# Predictions of a model fitted to DFT for real and hypothetical materials (not first-principles results)

[ML-r²SCAN+rVV10 with HSE06 band edges] face-centered cubic Pt (100) on C-type Lu2Si2O7 (110) (remark: this method failed a lab check): n-type barrier height = 3.08 eV
[ML-r²SCAN+rVV10 with HSE06 band edges] Im-3m K(110) on C2/m As2Te3(001) (remark: this method failed a lab check): n-type barrier height = -0.06 eV
[ML-r²SCAN+rVV10 with HSE06 band edges] tetragonal NbP (001) on tetragonal CaHI (001) (remark: this method failed a lab check): n-type barrier height = 0.64 eV
[ML-r²SCAN+rVV10 with HSE06 band edges] R-3m PdCoO2(0001) on Imma Zn2SnO4(100) [spinel (110)] (remark: this method failed a lab check): n-type barrier height = 0.33 eV